{"formula": "Co (0001) on YPO4 (100) (zircon structure)", "xc": "ML-r²SCAN+rVV10", "remark": "this method failed a lab check", "work of interfacial separation per unit area [J m⁻²]": 0.85}
{"formula": "Fe (110) on KBr (001) (rock salt structure)", "xc": "ML-r²SCAN+rVV10", "remark": "this method failed a lab check", "work of interfacial separation per unit area [J m⁻²]": 0.50}
{"formula": "Cu (111) on MgSiN2 (010) (β-NaFeO2 structure)", "xc": "ML-r²SCAN+rVV10", "remark": "this method failed a lab check", "work of interfacial separation per unit area [J m⁻²]": 1.59}
{"formula": "Tl(0001) on YF3(001) (β-YF3 structure)", "xc": "ML-r²SCAN+rVV10", "remark": "this method failed a lab check", "work of interfacial separation per unit area [J m⁻²]": 0.41}
{"formula": "Os (0001) on TiO2 (100) (rutile structure)", "xc": "ML-r²SCAN+rVV10", "remark": "this method failed a lab check", "work of interfacial separation per unit area [J m⁻²]": 1.19}
{"formula": "Pd (001) on Ni2B (101) (CuAl2 structure)", "xc": "ML-r²SCAN+rVV10", "remark": "this method failed a lab check", "work of interfacial separation per unit area [J m⁻²]": 4.10}
{"formula": "Bi (0001) on SiO2 (100) (rutile structure)", "xc": "ML-r²SCAN+rVV10", "remark": "this method failed a lab check", "work of interfacial separation per unit area [J m⁻²]": 0.22}
{"formula": "Al(111) on Ti-ended Ti5Si3(10−11) (Mn5Si3 structure)", "xc": "ML-r²SCAN+rVV10", "remark": "this method failed a lab check", "work of interfacial separation per unit area [J m⁻²]": 2.90}
{"formula": "CoAl (110) on Mo-ended Mo3Si (001) (A15 structure)", "xc": "ML-r²SCAN+rVV10", "remark": "this method failed a lab check", "work of interfacial separation per unit area [J m⁻²]": 3.69}
{"formula": "Hf(0001) on HfN(001) (rock salt structure)", "xc": "ML-r²SCAN+rVV10", "remark": "this method failed a lab check", "work of interfacial separation per unit area [J m⁻²]": 3.19}
{"formula": "Ag (111) on PbF2 (111) (fluorite structure)", "xc": "ML-r²SCAN+rVV10", "remark": "this method failed a lab check", "work of interfacial separation per unit area [J m⁻²]": 0.55}
{"formula": "Ru (0001) on VC (110) (rock salt structure)", "xc": "ML-r²SCAN+rVV10", "remark": "this method failed a lab check", "work of interfacial separation per unit area [J m⁻²]": 5.43}
{"formula": "Ga (010) on CeO2 (111) (fluorite structure)", "xc": "ML-r²SCAN+rVV10", "remark": "this method failed a lab check", "work of interfacial separation per unit area [J m⁻²]": 1.21}
{"formula": "Na (110) on LiGaO2 (010) (β-NaFeO2 structure)", "xc": "ML-r²SCAN+rVV10", "remark": "this method failed a lab check", "work of interfacial separation per unit area [J m⁻²]": 0.95}
{"formula": "Ti (0001) on GaPO4 (01−12) (berlinite structure)", "xc": "ML-r²SCAN+rVV10", "remark": "this method failed a lab check", "work of interfacial separation per unit area [J m⁻²]": 3.13}
{"formula": "Pt (111) on PbF2 (110) (fluorite structure)", "xc": "ML-r²SCAN+rVV10", "remark": "this method failed a lab check", "work of interfacial separation per unit area [J m⁻²]": 0.67}